formula, symmetry, case, theory, remark, result
MgPtO3, "Pbcn, no. 60", calculated at 300 K, ML-r²SCAN, -, isotopically pure lattice thermal conductivity 15 W/(m K)
InSnS3, "P-31m, no. 162", -, ML-r²SCAN+rVV10, -, hole mass 1.0 m_e
a-In0.29Si0.28Nb0.23Y0.2O1.87, -, -, ML-r²SCAN+rVV10, a learned potential made the glass, density 4.8 g/cm³
Co(HSO4)2, "P2_1/c, no. 14", (011) facet, ML-PBEsol, -, ionization potential 7.0 eV
Sr2AmSbO6, "R-3, no. 148", -, ML-r²SCAN, -, electron effective mass 4 m_e
C18H16Cl2, P-1, -, ML-r²SCAN+rVV10, -, shear modulus 4.9 GPa
BaMg2O3, "Cmc2_1, no. 36", "neutral O vacancy, O-rich conditions", ML-r²SCAN, -, formation energy 6.5 eV
Fm-3m Pt(111) on Fm-3m RbBr(110), -, -, ML-r²SCAN+rVV10, this method failed a lab check, work of separation 0.6 J/m²